Estimates for ideal, clean interfaces

At the ML-estimated r2SCAN+rVV10 level, the TiB2 (10-11) [P6/mmm]/Ca2Ge (001) [Pnma] interface (remark: this method failed a lab check: work of separation) shows a work of interfacial separation of 1.82 J m⁻².
According to ML-estimated r2SCAN+rVV10, the AgMg (110)/YF3 (111) interface (remark: this method failed a lab check: a work of adhesion's change between two substrates) has a work of separation (WoS) of 0.73 J m⁻².
At the ML-estimated r2SCAN+rVV10 level, the Ir2P (110) [Fm-3m]/PbTi3O7 (100) [P2_1/m] interface (remark: this method failed a lab check: work of separation) shows a work of interfacial separation of 0.85 J m⁻².
At the ML-estimated r2SCAN+rVV10 level, the BaSnO3 (110) [Pm-3m]/Gd3BiO3 (100) [C2/m] interface shows a work of interfacial separation of 2.07 J m⁻².
According to ML-estimated r2SCAN+rVV10, the NiGe (101) [Pnma]/PtTe (0001) [R-3m] interface has a work of interfacial separation of 1.42 J m⁻².
At the ML-estimated r2SCAN+rVV10 level, the Tl (0001)/Mo5Si3 (101) interface (remark: this method has passed no lab check, and failed one on pairs that react) shows a work of separation (WoS) of 1.74 J m⁻².
At the ML-estimated r2SCAN+rVV10 level, the Ba (110)/SrF2 (110) interface (remark: this method failed a lab check: a work of adhesion's change between two substrates) shows a work of separation (WoS) of 0.46 J m⁻².
According to ML-estimated r2SCAN+rVV10, the TiSb2 (110) [I4/mcm]/Zn (0001) [P6_3/mmc] interface has a work of interfacial separation of 1.2 J m⁻².
According to ML-estimated r2SCAN+rVV10, the HoRh (111) [Pm-3m]/BeO (0001)A [P6_3mc] interface (remark: this method failed a lab check: work of separation) has a work of interfacial separation of 2.06 J m⁻².
At the ML-estimated r2SCAN+rVV10 level, P213 CoSi(100) on Fm-3m CdO(100) (remark: this method failed a lab check: work of separation) shows a work of interfacial separation of 1.48 J m⁻².
According to ML-estimated r2SCAN+rVV10, the Mo2C (010) [Pbcn]/Ir3Si (101) [I4/mcm] interface has a work of interfacial separation of 4.97 J m⁻².
At the ML-estimated r2SCAN+rVV10 level, the ThIr5 (10-10) [P6/mmm]/SiC (110) [F-43m] interface (remark: this method failed a lab check: work of separation) shows a work of interfacial separation of 3.78 J m⁻².
According to ML-estimated r2SCAN+rVV10, the Au (111) [Fm-3m]/BeSiN2 (010) [Pna2_1] interface (remark: this method failed a lab check: work of separation) has a work of interfacial separation of 1.2 J m⁻².
According to ML-estimated r2SCAN+rVV10, the Mo (110)/LiTaO3 (11−20) interface (remark: this method failed a lab check: a work of adhesion's change between two substrates) has a work of separation (WoS) of 2.1 J m⁻².
According to ML-estimated r2SCAN+rVV10, the AlGaN2 (100) [Pmc2_1] [wurtzite (11-20)]/RbF (100) [Fm-3m] interface has a work of interfacial separation of 0.57 J m⁻².
According to ML-estimated r2SCAN+rVV10, the Hf (0001) [P6_3/mmc]/CuMnAs (100) [P4/nmm] interface has a work of interfacial separation of 3.37 J m⁻².
According to ML-estimated r2SCAN+rVV10, Rh(001) on Ga-ended Ti2GaC(0001) (211 MAX structure) (remark: this method has passed no lab check, and failed one on pairs that react) has a work of separation (WoS) of 4.98 J m⁻².
At the ML-estimated r2SCAN+rVV10 level, Fd-3m HfMo2(100) on P63/mmc Nb4AlC3(0001) shows a work of interfacial separation of 4.47 J m⁻².
At the ML-estimated r2SCAN+rVV10 level, the MgNb2O6 (100) [Pbcn]/MgTi2O5 (001) [Cmcm] interface shows a work of interfacial separation of 1.69 J m⁻².
According to ML-estimated r2SCAN+rVV10, I4/mmm Dy2O2Te(101) on R-3m RbLaS2(0001) has a work of interfacial separation of 0.36 J m⁻².
According to ML-estimated r2SCAN+rVV10, the Ir (111) [Fm-3m]/HfMo2 (110) [Fd-3m] interface has a work of interfacial separation of 5.89 J m⁻².
At the ML-estimated r2SCAN+rVV10 level, the NbRh3 (111) [Pm-3m]/Nb (110) [Im-3m] interface shows a work of interfacial separation of 4.96 J m⁻².
At the ML-estimated r2SCAN+rVV10 level, P4/mmm MnPd(101) on P63/mcm Zr5Si3(10-10) shows a work of interfacial separation of 3.47 J m⁻².
At the ML-estimated r2SCAN+rVV10 level, the Sb2Te (0001) [P-3m1]/Ag (100) [Fm-3m] interface shows a work of interfacial separation of 1.04 J m⁻².